Nd2Sn2O7 (neodymium stannate) in Fd-3m
functional: ML-r²SCAN
mean κ_lat at 300 K with no phonon–isotope scattering (r2SCAN phonon BTE): 5.8 W/m-K

Li5Be2Si2BS10 in I-4, temperature: 300
functional: ML-r²SCAN
mean κ_lat at 300 K with no phonon–isotope scattering (r2SCAN phonon BTE): 10.7 W/m-K